All values below are estimates from a machine-learned model of what the named method would give, not calculations or measurements. Some random noise has been added.

Evaluating the pair binding energy (> 0 is attractive) for neutral defects for a defect pair of substitutional bismuth on the silicon site and substitutional silver on the germanium site (Bi_Si–Ag_Ge) in zinc blende SiGe (F-43m, ordered arrangement of the alloy atoms) with ML-HSE06 hybrid DFT gives 1.4 eV.
The ML-HSE06 hybrid DFT result for the binding energy for neutral pair from neutral constituents (positive = bound) of a substitutional arsenic dopant complexed with chromium at an interstitial site (As_Si–Cr_i) in diamond cubic silicon is 0.5 eV.
ML-HSE06 hybrid DFT puts the total binding energy (neutral cluster relative to all its separate neutral parts, positive if bound) for a complex of one vacancy and three Te and one Si on adjoining lattice sites in diamond-cubic Ge (Fd-3m, #227) at about 7.1 eV.
Modelling Ge (germanium) containing a single chlorine interstitial attached to a vacancy whose nearest neighbours include two Si with ML-HSE06 hybrid DFT, one finds that the sequential binding energy (energy with which the preformed neutral cluster holds one further neutral interstitial) is 2.89 eV.
ML-HSE06 hybrid DFT predicts the complex binding energy for neutral defects (positive if bound) for the C_Ge-Ag_i complex in germanium to be 0.0 eV.
The E_bind (positive means attraction) for neutral pair from neutral constituents obtained with ML-HSE06 hybrid DFT for a Sn–Ru defect pair (Sn_Si–Ru_Si) in zincblende SiGe (chemically ordered alloy) is about 0.2 eV.
Within the ML-HSE06 hybrid DFT approximation, the incremental binding energy (separate cluster and interstitial minus the combined complex, all neutral) for a single hafnium interstitial attached to a complex of one vacancy and four Ge on adjoining lattice sites in diamond cubic Si (Fd-3m) takes the value 2.74 eV.
In ML-HSE06 hybrid DFT, the trap binding energy (last interstitial only, all species neutral, positive if trapped) associated with diamond cubic Si containing a single sulfur interstitial attached to a dopant-vacancy complex of composition SeV is about 5.5 eV.
Our ML-HSE06 hybrid DFT estimate of the binding energy (positive if they attract) (between neutral defects) for Zn on Si's site next to interstitial Li in zinc-blende SiGe (F-43m, an ordered alloy) is 1.72 eV.
In the ML-HSE06 hybrid DFT description of an interstitial palladium atom held at a dopant-vacancy complex of composition Bi2V in diamond cubic Si (Fd-3m) (remark: all defects neutral), the interstitial-to-cluster binding energy is about 2.5 eV.
If ML-HSE06 hybrid DFT is used for a titanium–phosphorus defect pair (Ti_i–P_Ge) in diamond-cubic Ge (Fd-3m, No. 227), the resulting binding energy (positive if they attract) (between neutral defects) is 0.5 eV.
Turning to the complex formed when an interstitial ruthenium atom joins the P2V complex in diamond-cubic Ge, the ML-HSE06 hybrid DFT attachment energy (one extra neutral interstitial joining a neutral cluster, positive if bound) amounts to 3.85 eV.
This section concerns the strontium–nitrogen complex (Sr$_{Ge}$–N$_{i}$) in zinc-blende Si$_{0.5}$Ge$_{0.5}$ (long-range-ordered alloy), whose E$_{bind}$ (> 0 is attractive) for neutral defects in ML-HSE06 hybrid DFT is about 2.58 eV.
Going by ML-HSE06 hybrid DFT, the interstitial binding energy (relative to the existing neutral cluster and a distant neutral interstitial, positive if bound) for molybdenum at an interstitial site bound to the Ge4V cluster in diamond cubic Si (Fd-3m) should be 2.76 eV.
For reference, the ML-HSE06 hybrid DFT complex binding energy for neutral defects (isolated defects minus complex) for the Pd_{Ge}-S_{i} associate in zincblende SiGe (chemically ordered alloy) is 1.0 eV.
The ML-HSE06 hybrid DFT interstitial detachment energy (cost of moving the added interstitial far from the cluster, all species neutral) for Si containing a single sodium interstitial attached to a cluster of two P substituted next to a vacancy is 2.7 eV.
The ML-HSE06 hybrid DFT interstitial binding energy (relative to the existing neutral cluster and a distant neutral interstitial, positive if bound) for fluorine at an interstitial site bound to a vacant site bordered by four Bi in substitutional positions in elemental silicon-I is about 0.5 eV.
